Approximate values from a learned model for materials that may not exist.

ML-r2SCAN+D3 run on Ge₀.₀₈Si₀.₀₉S₀.₈₃ glass (remark: a learned potential made the glass) finished: energy of formation = -0.2 eV atom⁻¹
ML-DFT (r2SCAN) run on amorphous Si66Ta29Y5 oxynitride with 6% N (remark: a learned potential made the glass) finished: energy of formation = -2.8 eV atom⁻¹
ML-DFT (r2SCAN) run on Y₀.₅₇La₀.₃Si₀.₁₃O₁.₅₇ glass (remark: a learned potential made the glass) finished: energy of formation = -3.5 eV atom⁻¹
ML-r2SCAN+D3 run on Al₀.₀₉As₀.₀₅Se₀.₈₆ glass (remark: a learned potential made the glass) finished: energy of formation = -0.1 eV atom⁻¹
ML-r2SCAN+D3 run on Ge₀.₃₅Se₀.₆₅ glass (remark: a learned potential made the glass) finished: energy of formation = -0.2 eV atom⁻¹
ML-DFT (r2SCAN) run on Ge₀.₅₂Ga₀.₄₈O₁.₇₆ glass (remark: a learned potential made the glass) finished: energy of formation = -2.2 eV atom⁻¹
ML-DFT (r2SCAN) run on amorphous Mg56Si44 oxide (remark: a learned potential made the glass) finished: energy of formation = -2.9 eV atom⁻¹
ML-r2SCAN+D3 run on Ge₀.₄₆Te₀.₂₂Se₀.₃₂ glass (remark: a learned potential made the glass) finished: energy of formation = -0.1 eV atom⁻¹